Learned estimates of DFT results for known or invented materials (not first-principles results)

formula  theory  remark  result
junction between InAlP (37.5% In) and Al0.25Ga0.75As0.5625Sb0.4375 on GaAs(110)  ML-HSE06+SOC  this method failed a lab check  conduction band offset (Al0.25Ga0.75As0.5625Sb0.4375 relative to In0.375Al0.625P) 0.1 eV
junction between Si and Si0.625Ge0.3125Sn0.0625 on GaAs(110)  ML-HSE06+SOC  this method failed a lab check  conduction band offset (Si0.625Ge0.3125Sn0.0625 relative to Si) 0.3 eV
In0.1875Al0.125Ga0.6875As0.375P0.625/In0.125Al0.3125Ga0.5625As0.625P0.375 on AlAs0.25P0.75(001)  ML-HSE06+SOC  this method failed a lab check  conduction band offset (In0.125Al0.3125Ga0.5625As0.625P0.375 relative to In0.1875Al0.125Ga0.6875As0.375P0.625) -0.1 eV
In0.3125Al0.6875As0.375P0.625/In0.5625Ga0.4375P on GaAs(001)  ML-HSE06+SOC  this method failed a lab check  conduction band offset (In0.5625Ga0.4375P relative to In0.3125Al0.6875As0.375P0.625) 0.0 eV
Al0.0625Ga0.9375N/ZnO on Al0.5Ga0.5N(0001)  ML-HSE06+SOC  this method failed a lab check  conduction band offset (ZnO relative to Al0.0625Ga0.9375N) -0.5 eV
In0.6875Ga0.3125Sb/InSb on In0.75Ga0.25Sb(110)  ML-HSE06+SOC  this method failed a lab check  conduction band offset (InSb relative to In0.6875Ga0.3125Sb) 0.2 eV
junction between InAs and AlGaSb (68.75% Al) on In0.5Ga0.5Sb(001)  ML-HSE06+SOC  this method failed a lab check  conduction band offset (Al0.6875Ga0.3125Sb relative to InAs) 1.4 eV
junction between SiGe (25% Ge) and AlGaP (18.75% Al) on Ge(110)  ML-HSE06+SOC  this method failed a lab check  conduction band offset (Al0.1875Ga0.8125P relative to Si0.75Ge0.25) 0.4 eV
junction between InPSb (37.5% Sb) and AlAs on InP(001)  ML-HSE06+SOC  this method failed a lab check  conduction band offset (AlAs relative to InP0.625Sb0.375) 0.3 eV
junction between InGaAs (18.75% In) and GaAs0.1875P0.1875Sb0.625 on GaSb(110)  ML-HSE06+SOC  this method failed a lab check  conduction band offset (GaAs0.1875P0.1875Sb0.625 relative to In0.1875Ga0.8125As) 0.6 eV
junction between In0.3125Ga0.6875As0.4375P0.5625 and InAsP (68.75% P) on InP(001)  ML-HSE06+SOC  this method failed a lab check  conduction band offset (InAs0.3125P0.6875 relative to In0.3125Ga0.6875As0.4375P0.5625) -0.2 eV
junction between GaAsSb (87.5% Sb) and InAlAs (6.25% In) on AlAs0.75P0.25(001)  ML-HSE06+SOC  this method failed a lab check  conduction band offset (In0.0625Al0.9375As relative to GaAs0.125Sb0.875) -0.1 eV